Estimated by a model fitted to DFT

Formula	Method	Ideal work of separation (W_sep) [J/m^2]
P-3m1 Ta2C(01-11) on Pm-3m YAg(100)	ML-r2SCAN+rVV10	2.9